Machine-learning estimates, not calculations

pyrochlore Bi$_{2}$Ir$_{2}$O$_{7}$(100) on a rock-salt NdTe(100) substrate | surrogate r2SCAN+rVV10 | interface separation energy 2.52 J/m²
cubic MgAg(110) on a cubic NiMnSb(110) substrate | surrogate r2SCAN+rVV10 | interface separation energy 1.95 J/m²
cubic MgAg(111) on a hexagonal BN(0001) substrate | surrogate r2SCAN+rVV10 (remark: this method failed a lab check: work of separation) | interface separation energy 0.39 J/m²
cubic Pd$_{3}$Sn(100) on a L10 MnPt(101) substrate | surrogate r2SCAN+rVV10 | interface separation energy 3.5 J/m²